Surrogate-model predictions

| compound | case | functional | remark | ε(-1/-3) referenced to the valence band edge [eV] |
|---|---|---|---|---|
| polar orthorhombic HfO2 | 1NN complex of Lu on the Hf sublattice with a single Sr atom replacing Hf | ML-estimated HSE06 | shallow levels aren't counted | 1.45 |